Estimated by a model fitted to DFT

formula & symmetry & system & theory & result \\
\hline
2H-WSe$_2$ & - & $\mathrm{H_{i}}$-$\mathrm{As_{W}}$ associate & estimated HSE06 & pairing energy ($\mathrm{As_{W}}$[1-] + $\mathrm{H_{i}}$[1+] → ($\mathrm{As_{W}}$-$\mathrm{H_{i}}$)[0], energy cost of separating the pair) 0.88 eV \\
zinc-blende CdTe & F-43m & As on Te's site next to interstitial Cl & surrogate HSE06 & pairing energy (Fermi energy at the valence band edge, energy cost of separating the pair) 0.38 eV \\